C10H12F6O6 (space group P21/c), (21-1) surface by ML-r²SCAN+rVV10 -> surface energy 0.2 J/m²
Pd4Ge3Si (001) surface (space group Pm, no. 6) by ML-r²SCAN -> surface energy 1.2 J/m²
Rb4Mg3F10 (021) surface (space group Cmce, no. 64) by ML-r²SCAN -> surface energy 0.5 J/m²
YYbO3 (100) surface (space group Pnma, no. 62) by ML-r²SCAN -> surface energy 1.3 J/m²